# ML estimates (not calculations)

We ran ML-HSE06+SOC on the In<sub>0.0625</sub>Ga<sub>0.9375</sub>As<sub>0.5625</sub>Sb<sub>0.4375</sub>–AlAs heterointerface (substrate: GaAs(110)) (remark: this method failed a lab check) and found that its hole barrier from the first layer into the second is 1.25 eV.
When amorphous (SnO<sub>2</sub>)<sub>0.792</sub>(MgO)<sub>0.167</sub>(In<sub>2</sub>O<sub>3</sub>)<sub>0.042</sub> is calculated with ML-r2SCAN+rVV10 (remark: a learned potential made the glass), the Young's modulus is 128 GPa.
We ran ML-r²SCAN on YIn4 [I4/mmm] and found that its resistivity at 300 K is 30.0 μΩ cm.
When VTa<sub>3</sub>S<sub>8</sub> [Imm2, No. 44] is calculated with ML-HSE, the estimated band gap is 0.00 eV.
We ran ML-HSE06+SOC on the Ge<sub>0.875</sub>Si<sub>0.125</sub>–Ge<sub>0.21875</sub>Si<sub>0.78125</sub> heterointerface (substrate: Al<sub>0.3125</sub>Ga<sub>0.6875</sub>As(001)) (remark: this method failed a lab check) and found that its electron barrier from the first layer into the second is -0.57 eV.
When the interface between Co(0001) and fluorite-structured BaF<sub>2</sub>(111) is calculated with ML-r2SCAN+rVV10 with HSE06 band edges, the electron barrier is 3.29 eV.
When the Ge<sub>0.25</sub>Si<sub>0.75</sub>–Sn<sub>0.03125</sub>Si<sub>0.96875</sub> heterointerface (substrate: Sn(001)) is calculated with ML-HSE06+SOC (remark: this method failed a lab check), the hole barrier from the first layer into the second is 0.08 eV.
When TiO<sub>2</sub>(100) (P4<sub>2</sub>/mnm) with a BaNbO<sub>3</sub>(100) overlayer is calculated with ML-r2SCAN+rVV10 (remark: this method failed a lab check), the work of separation is 1.60 J/m².
We ran ML-r²SCAN on the (001) face of stannite-type FeCu<sub>2</sub>GeSe<sub>4</sub> and found that its surface energy is 0.36 J/m².
We ran ML-GW (G0W0@HSE06) on InMgSbSe [Pbcm, No. 57] and found that its estimated band gap is 1.41 eV.
When RuZnBa<sub>2</sub>O<sub>5</sub> [Cmc2<sub>1</sub>, No. 36] is calculated with ML-r²SCAN, the bulk modulus is 85 GPa.
We ran ML-r²SCAN on NiCo<sub>2</sub>Fe<sub>3</sub>Se<sub>8</sub> [C2/m, No. 12] and found that its plasma frequency is 1.61 eV.
When a Zn-on-Se antisite in ZnY<sub>2</sub>Se<sub>4</sub> [Pnma, No. 62] is calculated with ML-r2SCAN with HSE06 band edges (remark: further charges may be stable), the transition level above valence band (0/-1) is 2.57 eV.
When Al and Se on each other's sites in AlSe [P-3m1, No. 164] (charge: 0) is calculated with ML-r2SCAN+rVV10, the energy to exchange two nearby atoms is 4.94 eV.
We ran ML-r²SCAN on InZrGe [P4/nmm, No. 129] and found that its formation energy is -0.49 eV per atom.
We ran ML-r2SCAN+rVV10 on Pd2V5Mo2Zr6 [R-3m] and found that its bulk modulus is 148 GPa.